Surrogate-model predictions

Q: What does ML-predicted r2SCAN+rVV10 give for a film of bcc V (110) on trigonal Mg3Nb6O11 (10-10) (remark: this method failed a lab check: work of separation)?
A: The ideal work of separation is 3.06 J m-2.

Q: What does ML-predicted r2SCAN+rVV10 give for a film of tetragonal Ti2N (110) on AlB2-type YbSi2 (11-20)?
A: The ideal work of separation is 3.26 J m-2.

Task: estimate the ML-predicted r2SCAN+rVV10 result for Pm-3m YPd3(100) on Fm-3m KH(110) (remark: this method failed a lab check: work of separation).
Answer: ideal work of separation 1.49 J m-2

Task: estimate the ML-predicted r2SCAN+rVV10 result for P63/mmc GaS(0001) on Fm-3m BaF2(110).
Answer: ideal work of separation 0.24 J m-2

Task: estimate the ML-predicted r2SCAN+rVV10 result for Pnnm CaCl2(010) on Fm-3m MgO(100).
Answer: ideal work of separation 0.23 J m-2

Q: What does ML-predicted r2SCAN+rVV10 give for Imma BaAg2(011) on Fm-3m Co(110)?
A: The ideal work of separation is 1.93 J m-2.

Q: What does ML-predicted r2SCAN+rVV10 give for a film of rhombohedral KPrTe2 (10-14) on cubic Li3Sb (110)?
A: The ideal work of separation is 0.61 J m-2.

Task: estimate the ML-predicted r2SCAN+rVV10 result for a film of tetragonal CoPt (101) on hexagonal Hf (0001).
Answer: ideal work of separation 5.07 J m-2

Task: estimate the ML-predicted r2SCAN+rVV10 result for a film of SiO2 (101) (P41212) on orthorhombic FeP2 (010).
Answer: ideal work of separation 2.04 J m-2

Task: estimate the ML-predicted r2SCAN+rVV10 result for a film of hexagonal TaB2 (10-12) on cubic TiW (100) [bcc (100)].
Answer: ideal work of separation 5.24 J m-2

Q: What does ML-predicted r2SCAN+rVV10 give for a film of hexagonal Ho (0001) on orthorhombic Ba3P4 (010) (remark: this method failed a lab check: work of separation)?
A: The ideal work of separation is 1.76 J m-2.

Q: What does ML-predicted r2SCAN+rVV10 give for Fm-3m VN(100) on I4/mmm Y2BiO2(001)?
A: The ideal work of separation is 2.05 J m-2.